| crystal | symmetry | theory | electron effective mass along c [m₀] |
|---|---|---|---|
| Ba2Ag2CuMgF14 | C2/c | ML-r2SCAN | 15 |
| BeGa4S7 | Imm2 | ML-r2SCAN | 0.3 |